Task: estimate the ML-r²SCAN result for orthorhombic MnRhB (Pnma, orthorhombic).
Answer: estimated band gap Eg 0.00 eV

Task: estimate the ML-r²SCAN result for tetragonal RhPd2Sb4 (I4/mmm, tetragonal).
Answer: free-carrier plasma frequency 4.80 eV

Q: What does ML-r²SCAN give for orthorhombic FrGeF5 (Imma, orthorhombic)?
A: The B0 is 20.4 GPa.

Task: estimate the ML-r²SCAN result for Zr4N5 (C2/m).
Answer: E_f -1.82 eV/atom

Task: estimate the ML-r²SCAN result for Y2NiPa2 (C2/c).
Answer: B0 68 GPa

Task: estimate the ML-r²SCAN result for monoclinic Cs3MoO3(PO4) (C2/m, monoclinic) (remark: without LO-TO splitting).
Answer: highest phonon wavenumber at q = 0 (without LO–TO splitting) 1107 cm⁻¹

Task: estimate the ML-r2SCAN+rVV10 result for amorphous Zn46Sb22Ga19Te13 oxide (remark: a learned potential made the glass).
Answer: formation energy per atom (E_form) -1.65 eV/atom

Q: What does ML-r2SCAN+rVV10 give for a film of Pd(001) on NiSi(011) (remark: this method failed a lab check)?
A: The interface separation energy is 4.16 J/m^2.

Task: estimate the ML-HSE06 on a learned potential's paths result for Cd migration by the vacancy mechanism in BeCd3Te4 (P-43m) (charge: 2, path: the easiest).
Answer: migration barrier 0.91 eV

Q: What does ML-r2SCAN+rVV10 give for a (011)-oriented surface of triclinic C16H12MnO12 (P-1, triclinic) (from the bulk band edges)?
A: The ionization energy is 5.39 eV.

Q: What does ML-r²SCAN give for monoclinic Sr3Eu16CdO20 (C2/c, monoclinic)?
A: The B0 is 99 GPa.

Q: What does an ML model of the study of adsorption in HSE06+D4 (starting from r2SCAN+rVV10's structures) give for the (001) surface of MgSnAs2 (I-42d)?
A: The ΔE_ads of S (HSE06-D4) is -0.69 eV.

Task: estimate the ML-r2SCAN with HSE06 band edges result for Ru2Si on AlN(0001) (remark: this method failed a lab check).
Answer: electron barrier height 2.55 eV

Q: What does ML-HSE06 give for orthorhombic La5Ni17Ge8 (Amm2, orthorhombic)?
A: The estimated band gap Eg is 0.00 eV.

Task: estimate the ML-r2SCAN with hybrid band edges result for a-Sc0.9P0.1O1.6 in contact with 4H-SiC (remark: a learned potential made the glass; this method failed a lab check).
Answer: electron tunneling barrier 0.98 eV

Q: What does ML-r²SCAN give for the a-Al2O3/crystalline Ru3Sc interface, interfacial oxygen 7 nm⁻² (remark: a learned potential made the glass; this method failed a lab check)?
A: The effective gate work function φm,eff is 4.52 eV.

Q: What does ML-r2SCAN+U give for V4(BO4)(PO4) (F-43m)?
A: The B0 is 213 GPa.

Task: estimate the ML-r²SCAN result for tetragonal MgHfN2 (I4_1/amd, tetragonal).
Answer: E_f -1.69 eV/atom

Task: estimate the ML-r²SCAN result for the palladium–gadolinium anti-site defect pair in cubic GdPd7 (Fm-3m, cubic) (charge: 0).
Answer: formation energy of a pair of neighbouring anti-site defects 1.38 eV

Q: What does ML-HSE06 give for orthorhombic Y13Ga4 (Pbam, orthorhombic)?
A: The estimated band gap Eg is 0.00 eV.

Q: What does ML-r2SCAN+rVV10 with HSE06 band edges give for a MnPt(110) contact on AgAlO2(10-10) (remark: this method failed a lab check)?
A: The electron barrier height is 0.92 eV.

Q: What does ML-r²SCAN give for monoclinic Cs3Ag4Sb4Se6 (C2/m, monoclinic)?
A: The E_f is -0.56 eV/atom.

Q: What does ML-r²SCAN give for Zr and Co on each other's sites in Zr7Co2Se2 (Imm2) (charge: 0)?
A: The formation energy of a pair of neighbouring anti-site defects is 2.35 eV.

Q: What does ML-HSE06+SOC give for ZnSe0.75S0.25/Si0.40625Ge0.5Sn0.09375 on Ge(110) (remark: this method failed a lab check)?
A: The barrier height for holes going from ZnSe0.75S0.25 to Si0.40625Ge0.5Sn0.09375 is -1.51 eV.